Rough figures, taken from calculations and perturbed at random

| formula | space group | system | functional | remark | result |
|---|---|---|---|---|---|
| monoclinic ZrO2 | - | nearest-neighbor pair of a Sr_Zr substitution and silicon at a zirconium site | approximate HSE06 | some electrons of Si_Zr(-2) may be the host's own | binding energy for E_F pinned at the conduction band's bottom 0.17 eV |
| HfZrO4 | Pc | Sr on the Hf sublattice directly beside the V_O defect, an ordered alloy | approximate HSE06 | - | pair binding energy for a Fermi level at mid-gap 2.26 eV |
| α-Al2O3 | - | zirconium at an aluminum site next to a H_i interstitial | approximate HSE06 | - | Fermi-level-dependent binding energy at mid-gap -0.35 eV |
| rutile SnO2 | - | tantalum on the tin site paired with a missing oxygen atom | approximate HSE06 | - | binding energy at E_F = the conduction band's bottom -0.43 eV |
| baddeleyite-type HfO2 | - | N substituting for O next to Nb substituting for Hf | approximate HSE06 | - | stabilization energy of the pair in N_O(-1) + Nb_Hf(+1) → N_O–Nb_Hf(0) 0.92 eV |
| wurtzite AlN | - | C_N-Si_Al complex | approximate HSE06 | - | neutral-state association energy 5.21 eV |
| silicon | - | N replacing a Si atom next to a Sn_Si substitution | approximate HSE06 | - | fixed-charge binding energy (q = -1) 0.11 eV |
| wurtzite GaN | - | S at a site normally held by N as a nearest neighbour of H at an interstitial site | approximate HSE06 | - | energy gain upon S_N(+1) + H_i(-1) → S_N–H_i(0) 0.99 eV |